Estimates for ideal, clean interfaces

[ML-predicted r2SCAN+rVV10] Fm-3m Cu(100) on F-43m ScNiSb(110) (remark: this method failed a lab check: work of separation): ideal work of separation (W_sep) = 2.38 J/m²